Al2Ba3Se6 (C2/c, No. 15), (11-1) face, from the bulk band edges / ML-r2SCAN+rVV10 / ionization potential: 5.0 eV
O3ScTl (P63/mmc, No. 194), (10-11) face, from the bulk band edges / ML-DFT-HSE06 / ionization potential: 6.2 eV
potassium trichlorostannate (KSnCl3) (P21/c, No. 14), (010) face, from the bulk band edges / ML-r2SCAN+rVV10 / ionization potential: 6.0 eV
HgZnTe2 (P-4m2), (100) surface, from the bulk band edges / ML-DFT-HSE06 / ionization potential: 5.4 eV
BeCl2 (P-4m2), (114) surface, from the bulk band edges / ML-DFT-HSE06 / ionization potential: 8.9 eV
Ta2Te11Tl4 (P-1, No. 2), (001) face, from the bulk band edges / ML-DFT-HSE06 / ionization potential: 4.9 eV
barium sulfite (BaSO3) (R3m, No. 160), (0001) face, from the bulk band edges / ML-DFT-HSE06 / ionization potential: 5.2 eV
O5SSr6 (C2/m, No. 12), (010) face, from the bulk band edges / ML-r2SCAN+rVV10 / ionization potential: 4.0 eV
CaO5SiZr (P-1, No. 2), (110) face, from the bulk band edges / ML-DFT-HSE06 / ionization potential: 8.2 eV
MoSi31 (Cm, No. 8), (30-2) face, from the bulk band edges / ML-r2SCAN+rVV10 / ionization potential: 5.0 eV
CsOTl (C2/m, No. 12), (100) face, from the bulk band edges / ML-DFT-HSE06 / ionization potential: 3.8 eV
Sr2GaSbO6 (I4/m), (101) surface, from the bulk band edges / ML-DFT-HSE06 / ionization potential: 5.9 eV
Ca3Sn2As4 (P42/mnm), (301) surface, from the bulk band edges / ML-DFT-r2SCAN / ionization potential: 4.1 eV
B2Cl8Ni (C2/m, No. 12), (110) face, from the bulk band edges / ML-r2SCAN+rVV10 / ionization potential: 7.9 eV
GeOS (P213, No. 198), (110) face, from the bulk band edges / ML-DFT-HSE06 / ionization potential: 7.7 eV
As4Ba4Ge (P42/nmc, No. 137), (001) face, from the bulk band edges / ML-DFT-HSE06 / ionization potential: 3.2 eV
Mg4STe9Zn6 (Cc, No. 9), (010) face, from the bulk band edges / ML-r2SCAN+rVV10 / ionization potential: 5.7 eV
F6NbY (R-3m, No. 166), (01-15) face, from the bulk band edges / ML-DFT-r2SCAN / ionization potential: 4.5 eV
F5HgRh (C2/c, No. 15), (110) face, from the bulk band edges / ML-DFT-r2SCAN / ionization potential: 7.5 eV
CsRbSr2As2 (P4mm), (110) surface, from the bulk band edges / ML-r2SCAN+rVV10 / ionization potential: 2.6 eV
TlCuZn2As2S6 (I-42m), (211) surface, from the bulk band edges / ML-DFT-r2SCAN / ionization potential: 5.5 eV
LaAg(SeO4)2 (P-1), (010) surface, from the bulk band edges / ML-DFT-HSE06 / ionization potential: 8.0 eV
zinc silicon arsenide (ZnSiAs2) (C222, No. 21), (011) face, from the bulk band edges / ML-DFT-HSE06 / ionization potential: 5.2 eV
Ni2O5Rh2 (C2/m, No. 12), (001) face, from the bulk band edges / ML-r2SCAN+U / ionization potential: 5.0 eV
Li2Te3 (Pnma), (201) surface, from the bulk band edges / ML-DFT-HSE06 / ionization potential: 5.1 eV
Nb2Ni2O7 (P21/c, No. 14), (100) face, from the bulk band edges / ML-r2SCAN+U / ionization potential: 7.8 eV
FMgO3SiTl (P-62m, No. 189), (10-10) face, from the bulk band edges / ML-DFT-r2SCAN / ionization potential: 6.3 eV
Ba2InS5Sb (P21, No. 4), (111) face, from the bulk band edges / ML-r2SCAN+rVV10 / ionization potential: 5.2 eV
BaSr2ZnO4 (Cmcm), (010) surface, from the bulk band edges / ML-DFT-HSE06 / ionization potential: 4.2 eV
PbFeO4 (I41/a), (110) surface, from the bulk band edges / ML-DFT-HSE06 / ionization potential: 7.9 eV
AgCd2InS4 (Cm, No. 8), (010) face, from the bulk band edges / ML-DFT-HSE06 / ionization potential: 6.0 eV
Au(NH)2·H2N (Pmc21, No. 26), (010) face, from the bulk band edges / ML-DFT-HSE06 / ionization potential: 5.2 eV